Compound  Symmetry  Case  Theory  Remark  Transition level above valence band (0/-1) [eV]
Ag<sub>3</sub>NbS<sub>4</sub>  P-43m  F incorporated on the S sublattice  ML-HSE06  further charges may be stable  2.1
HgCd<sub>2</sub>Te<sub>3</sub>  Cmc2<sub>1</sub>  Li incorporated on the Hg sublattice  ML-HSE06  further charges may be stable  0.0
KCuS  Pnma  N on S's site  ML-HSE06  further charges may be stable  1.9
Mg2Al4Si5O18  Cccm  In on Si's site  ML-HSE06  further charges may be stable  1.5
Li2ZnGeS4  Pmn21  Zn on Ge's site  ML-r2SCAN with HSE06 band edges  further charges may be stable  1.3
LiBa<sub>4</sub>CeCd<sub>4</sub>P<sub>7</sub>  R3m  Dy incorporated on the Ba sublattice  ML-r2SCAN with HSE06 band edges  further charges may be stable; 4f levels left out  1.3
Cd<sub>3</sub>ZnSe<sub>4</sub>  I-42m  Ge incorporated on the Zn sublattice  ML-r2SCAN+rVV10 with HSE06 band edges  further charges may be stable  2.1
Cu<sub>2</sub>HfTe<sub>3</sub>  C2/m  interstitial H  ML-DD-RSH-CAM  further charges may be stable  0.1
lithium hexathiohypodiphosphate (Li<sub>4</sub>P<sub>2</sub>S<sub>6</sub>)  P-3m1  O incorporated on the S sublattice  ML-HSE06  further charges may be stable  3.3
Zr2Ta3NbCd2O16  P-1  Nb vacancy  ML-DD-RSH-CAM  further charges may be stable  2.4
SrNdInO<sub>4</sub>  Pca2<sub>1</sub>  As incorporated on the O sublattice  ML-HSE06  further charges may be stable; 4f levels left out  2.4
PKU-5 (Al4B6O15)  -  N on O's site  ML-r2SCAN with HSE06 band edges  further charges may be stable  3.3
praseodymium metaborate (PrB<sub>3</sub>O<sub>6</sub>)  Ibam  interstitial O  ML-DD-RSH-CAM  further charges may be stable; 4f levels left out  3.2
MgGa<sub>2</sub>SiN<sub>4</sub>  I-42m  As incorporated on the Ga sublattice  ML-HSE06  further charges may be stable  4.1
HfTiO4  P-1  Al on Ti's site  ML-r2SCAN with HSE06 band edges  further charges may be stable  1.1
Ag<sub>2</sub>SnTeSe<sub>2</sub>  Cmc2<sub>1</sub>  Au incorporated on the Sn sublattice  ML-r2SCAN+rVV10 with HSE06 band edges  further charges may be stable  0.3
InSb<sub>2</sub>S<sub>4</sub>I  C2/m  Cu incorporated on the In sublattice  ML-HSE06  further charges may be stable  0.2
KZnGaSi3As2Se  P3m1  Li on Zn's site  ML-HSE06  further charges may be stable  0.1
chalcopyrite BeGeP<sub>2</sub>  -  Al incorporated on the Ge sublattice  ML-r2SCAN with HSE06 band edges  further charges may be stable  0.1
BeCdS2  Pmn21  Li on Be's site  ML-HSE06  further charges may be stable  0.3
MgGa2C2  Cmce  Pd on Mg's site  ML-HSE06  further charges may be stable  0.9
C<sub>9</sub>H<sub>5</sub>BrO<sub>2</sub>  P2<sub>1</sub>  interstitial O  ML-r2SCAN with HSE06 band edges  further charges may be stable  2.6
Hg<sub>2</sub>Cd<sub>3</sub>SeS<sub>4</sub>  Imm2  Se monovacancy  ML-DD-RSH-CAM  further charges may be stable  1.6
strontium tin oxide (SrSnO<sub>3</sub>)  I4/mcm  vanadium incorporated on the Sn sublattice  ML-HSE06  further charges may be stable  3.0
Ag2O  Fm-3m  Ni on Ag's site  ML-DD-RSH-CAM  further charges may be stable  2.1
Hg4ZnS5  R3m  S on Hg's site  ML-r2SCAN with HSE06 band edges  further charges may be stable  0.9
As2O5  P41212  Si on As's site  ML-DD-RSH-CAM  further charges may be stable  2.1
Ga<sub>2</sub>BN<sub>3</sub>  R-3c  Ga monovacancy  ML-r2SCAN with HSE06 band edges  further charges may be stable  1.4
magnesium orthovanadate (Mg<sub>3</sub>V<sub>2</sub>O<sub>8</sub>)  R-3m  Cr incorporated on the Mg sublattice  ML-HSE06  further charges may be stable  4.6
RuS2  Pa-3  Ru vacancy  ML-HSE06  further charges may be stable  0.9
Mg<sub>3</sub>MnTe<sub>4</sub>  P-43m  Te monovacancy  ML-DD-RSH-CAM  further charges may be stable  3.1
thallous formate (TlHCO<sub>2</sub>)  Pnna  Pb incorporated on the Tl sublattice  ML-HSE06  further charges may be stable  3.7